Machine-learning estimates, not calculations

ML-estimated DFT-HSE06 run on beta-gallium oxide, Mg incorporated on the Ga sublattice complexed with Te incorporated on the O sublattice (remark: shallow levels aren't counted) finished: E(+/3+) - E_VBM = 1.37 eV